Machine-learning estimates, not calculations

Crystal & Symmetry & System & Theory & Result \\
\hline
ferroelectric orthorhombic HfO2 & - & one Na atom in an interstitial position and N occupying one O site side by side & estimated HSE06 & binding energy of the 0 complex 0.32 eV \\
monoclinic ZrO2 & - & first-neighbour pair formed by Al substituting for Zr and the Li-on-Zr substitution & surrogate HSE06 & Fermi-level-dependent binding energy at the conduction band's bottom -0.09 eV \\
quartz (SiO2) & P3221 & nearest-neighbor pair of a Zn_Si substitution and substitutional N on the O sublattice & ML-HSE06 & binding energy for N_O(-1) + Zn_Si(-2) → N_O–Zn_Si(-3) -1.99 eV \\
diamond-cubic Ge & Fd-3m & nearest-neighbour pair of the Mn_i defect and In at a site normally held by Ge & ML-predicted HSE06 & binding energy for E_F pinned at mid-gap 0.72 eV \\
fluorite CaF2 & - & one Ni atom in place of a host Ca atom directly beside Sb substituting for Ca & ML-HSE06 & energy released by the reaction Ni_Ca(+1) + Sb_Ca(+1) → Ni_Ca–Sb_Ca(+2) -0.23 eV \\
zinc-blende AlAs & - & 1NN complex of K at an interstitial site with the Al vacancy & estimated HSE06 & binding energy (positive if they attract) (v_Al(-1) + K_i(+1) → v_Al–K_i(0)) 0.95 eV \\
cubic BN & - & Sr on B's site next to interstitial C & surrogate HSE06 & binding energy at E_F = mid-gap 1.65 eV \\
cubic Y2O3 & Ia-3 & 1NN complex of substitutional Ge on the Y site with Be at an interstitial site & ML-estimated HSE06 & fixed-charge binding energy for Ge_Y(-1) + Be_i(0) → Ge_Y–Be_i(-1) 1.67 eV \\
diamond & - & lutetium at a carbon site next to a magnesium atom occupying a carbon site & surrogate HSE06 & binding energy for E_F pinned at the valence band's top 6.16 eV \\
β-Ga2O3 & - & Cd_Ga-Ge_Ga complex & ML-estimated HSE06 & complex binding energy with E_F at mid-gap 0.52 eV \\
SiGe, ordered as zinc blende (the real alloy is random) & - & substitutional Al on the Si sublattice paired with Se substituting for Ge & estimated HSE06 & binding energy (positive if they attract) (Fermi level at the valence band's top) 1.18 eV \\
alpha-Al2O3 & R-3c & complex of substitutional yttrium on the aluminum sublattice and a K_i interstitial & ML-estimated HSE06 & binding energy, neutral complex from neutral partners 0.48 eV \\
hexagonal GaN & - & nearest-neighbour configuration of a single Sn atom replacing Ga and a single Ni interstitial & estimated HSE06 & binding energy (positive if they attract) (Fermi level at mid-gap) -0.23 eV \\
cubic GaAs & - & complex of F in place of one As atom and a Cu atom at an interstitial site & ML-estimated HSE06 & binding energy of the pair in charge state +1 0.83 eV \\
rock-salt MgO & - & Co_i-Mn_i pair & surrogate HSE06 & binding energy for E_F pinned at mid-gap 0.11 eV \\
Hf0.5Zr0.5O2 in hafnia's polar orthorhombic form, with Hf and Zr in alternate (001) planes & - & complex of a vacant zirconium site and an extra, interstitial manganese atom & surrogate HSE06 & complex binding energy for total charge +2 4.7 eV \\
beta-Si3N4 & - & nearest-neighbour configuration of a single B atom replacing Si and P at a site normally held by N & ML-predicted HSE06 & charge-conserving binding energy for B_Si(-1) + P_N(+1) → B_Si–P_N(0) 1.94 eV \\
rhombohedral LaAlO3 & - & nearest-neighbor pair of nitrogen substituting for oxygen and chlorine at an oxygen site & estimated HSE06 & association energy for Cl_O(+1) + N_O(-1) → Cl_O–N_O(0) 0.28 eV \\
hexagonal La2O3 & - & first-neighbour pair formed by C substituting for La and the Sr-on-La substitution & estimated HSE06 & binding energy when E_F lies at the conduction band's bottom -0.35 eV \\
crystalline InGaZnO4, with Ga and Zn ordered in rows & - & Ca_In-Na_Ga pair & ML-HSE06 & binding energy with the Fermi level at the conduction band's bottom -0.74 eV \\
wurtzite AlN & - & interstitial Cl next to the Zn-on-Al substitution & ML-HSE06 & binding energy (positive if they attract) (Zn_Al(-1) + Cl_i(+1) → Zn_Al–Cl_i(0)) 1.14 eV \\
HfSiO4 & I41/amd & nearest-neighbour configuration of a single H interstitial and an interstitial N atom & estimated HSE06 & binding energy when E_F lies at mid-gap 1.84 eV \\
rutile SnO2 & - & P on O's site next to Ti on Sn's site & surrogate HSE06 & energy gain upon P_O(+3) + Ti_Sn(0) → P_O–Ti_Sn(+3) 1.15 eV \\
tetragonal SrTiO3 & - & nearest-neighbour pair of Na occupying one Sr site and a single B atom replacing Sr & ML-HSE06 & neutral complex dissociation energy 2.85 eV \\